Formula & Symmetry & Functional & rms electron group velocity at E_F [×10⁵ m/s] \\
\hline
SrPdGe₂ & #63 & ML-r2SCAN meta-GGA & 6.83 \\
SrCaAu2P2 & P-3m1 & ML-r2SCAN meta-GGA & 4.38 \\